A fitted model's guesses for possibly hypothetical materials:

With ML-HSE, we obtain for a monoclinic Sr(SeCN)₂(100) slab (C2/c, no. 15) (from the bulk band edges) an ionization potential of 7.01 eV.
With ML-HSE, we obtain for the (001) surface of SrGd2O4 (Pnma) (from the bulk band edges) an ionization potential of 6.20 eV.
With ML-HSE, we obtain for a hexagonal aluminium monotelluride(0001) slab (P6₃/mmc, no. 194) (from the bulk band edges) an ionization potential of 5.10 eV.
Calculations on a monoclinic GaTi₂Nb₃O₁₃(11-1) slab (P2/m, no. 10) (from the bulk band edges) with ML-r²SCAN yield an ionization potential of 7.79 eV.